Formula  Functional  Unrelaxed work of separation [J/m²]
monolayer phosphorene on Co(0001)  ML-r2SCAN+rVV10  3.27
1L-WSi₂N₄/Sn(101) interface  ML-r2SCAN+rVV10  0.29
1L-h-BN/Pt(111) interface  ML-r2SCAN+rVV10  0.49
monolayer BiOI on Sn(100)  ML-r2SCAN+rVV10  0.30
1L-arsenene/Re(0001) interface  ML-r2SCAN+rVV10  1.74
1L-ZrSe₂/Ag(100) interface  ML-r2SCAN+rVV10  0.85
1L-PtTe₂/IrO₂(110) interface  ML-r2SCAN+rVV10  1.19
1L-HfSe₂/Sn(101) interface  ML-r2SCAN+rVV10  0.39
monolayer WSSe (S side down) on Tl(0001)  ML-r2SCAN+rVV10  0.45
1L-SnSe/Pd(110) interface  ML-r2SCAN+rVV10  3.11
1L-α-In₂Se₃ (tetrahedral In down)/AuAl₂(111) interface  ML-r2SCAN+rVV10  0.49
monolayer SnS2 on Pt(110)  ML-r2SCAN+rVV10  2.15